Machine-learning estimates, not calculations

We ran estimated r2SCAN+rVV10 on P6/mmm LaGa2(0001) on Pnma NiGe(001) and found that its work of separation is 2.51 J/m².
When a film of hexagonal Cd(0001) on orthorhombic BaPdS<sub>2</sub>(110) is calculated with estimated r2SCAN+rVV10 (remark: this method failed a lab check: work of separation), the work of separation is 0.58 J/m².
When Fm-3m Pb(111) on P63/mmc Tl(10-11) is calculated with estimated r2SCAN+rVV10, the work of separation is 0.97 J/m².
We ran estimated r2SCAN+rVV10 on a film of cubic CoCr<sub>2</sub>O<sub>4</sub>(110) on cubic ZrOS(110) and found that its work of separation is 1.93 J/m².
When a film of CsCl-type ErMg(110) on cubic MgPd(110) is calculated with estimated r2SCAN+rVV10, the work of separation is 2.4 J/m².
We ran estimated r2SCAN+rVV10 on a film of rhombohedral LaAlO<sub>3</sub>(0001) on monoclinic SrAl<sub>4</sub>O<sub>7</sub>(100) and found that its work of separation is 2.06 J/m².
When a film of cubic LaCd(100) on trigonal CaMg<sub>2</sub>Bi<sub>2</sub>(0001) is calculated with estimated r2SCAN+rVV10 (remark: this method failed a lab check: work of separation), the work of separation is 1.39 J/m².
When I41md TaAs(001) on P4/mmm FePt(001) is calculated with estimated r2SCAN+rVV10, the work of separation is 4.92 J/m².
We ran estimated r2SCAN+rVV10 on Pmmn CuTe(001) on Immm Sr2PdO3(101) (remark: this method failed a lab check: work of separation) and found that its work of separation is 0.62 J/m².
We ran estimated r2SCAN+rVV10 on a film of rhombohedral CsICl<sub>2</sub>(01-12) on rhombohedral RbLuS<sub>2</sub>(0001) and found that its work of separation is 0.24 J/m².
When a film of cubic La(100) on anti-ThCr2Si2-type La<sub>2</sub>BiO<sub>2</sub>(101) is calculated with estimated r2SCAN+rVV10, the work of separation is 2.12 J/m².
When a film of cubic LaPb<sub>3</sub>(110) on cubic TiN(100) is calculated with estimated r2SCAN+rVV10, the work of separation is 0.98 J/m².